Surrogate-model predictions

When tetragonal SrNb₄O₆ (001) covered by hexagonal TiB₂ (101̄2) is calculated with ML-predicted r²SCAN+rVV10, the ideal work of separation is 2.64 J/m^2.

When antifluorite Rh₂P (110) covered by hexagonal Hf₅Ge₃ (101̄0) is calculated with ML-predicted r²SCAN+rVV10, the ideal work of separation is 4.07 J/m^2.

We ran ML-predicted r²SCAN+rVV10 on Fm-3m Pt(110) on Amm2 BaTiO3(100) (remark: this method failed a lab check: work of separation) and found that its ideal work of separation is 1.81 J/m^2.

When P63/mmc Os(0001) on R-3m RbTbSe2(10-14) is calculated with ML-predicted r²SCAN+rVV10 (remark: this method failed a lab check: work of separation), the ideal work of separation is 1.33 J/m^2.

When R-3m CuAlO2(11-20) on Pm-3m CsPbBr3(110) is calculated with ML-predicted r²SCAN+rVV10, the ideal work of separation is 0.63 J/m^2.

When Immm V3B4(001) on Cmc21 Ag2GeS3(100) is calculated with ML-predicted r²SCAN+rVV10 (remark: this method failed a lab check: work of separation), the ideal work of separation is 2.29 J/m^2.

We ran ML-predicted r²SCAN+rVV10 on Fd-3m ScNi2(100) on P4/mmm FePt(001) and found that its ideal work of separation is 4.24 J/m^2.

When CsCl-type TbZn (111) covered by hexagonal Hf₂S (101̄2) is calculated with ML-predicted r²SCAN+rVV10, the ideal work of separation is 2.94 J/m^2.

We ran ML-predicted r²SCAN+rVV10 on cubic CoGa (111) covered by tetragonal Zr₂Ni (211) and found that its ideal work of separation is 4.89 J/m^2.

When trigonal CaI₂ (0001) covered by antifluorite Rh₂P (111) is calculated with ML-predicted r²SCAN+rVV10 (remark: this method failed a lab check: work of separation), the ideal work of separation is 0.4 J/m^2.

When the interface between Re (0001) and SrO (110) is calculated with ML-predicted r²SCAN+rVV10 (remark: this method failed a lab check: a work of adhesion's change between two substrates), the ideal work of separation is 1.42 J/m^2.

When rhombohedral InSe (0001) covered by grossite CaAl₄O₇ (110) is calculated with ML-predicted r²SCAN+rVV10, the ideal work of separation is 0.44 J/m^2.

We ran ML-predicted r²SCAN+rVV10 on cubic GaP (100) covered by CsCl-type HoHg (100) (remark: this method failed a lab check: work of separation) and found that its ideal work of separation is 3.25 J/m^2.

We ran ML-predicted r²SCAN+rVV10 on trigonal BaZnO₂ (101̄2) covered by cubic ScAl₃ (110) (remark: this method failed a lab check: work of separation) and found that its ideal work of separation is 2.28 J/m^2.

We ran ML-predicted r²SCAN+rVV10 on rhombohedral RbTmO₂ (101̄1) covered by cubic HfRu (110) (remark: this method failed a lab check: work of separation) and found that its ideal work of separation is 1.32 J/m^2.

We ran ML-predicted r²SCAN+rVV10 on cubic SrF₂ (111) covered by monoclinic HfS₃ (001) and found that its ideal work of separation is 0.29 J/m^2.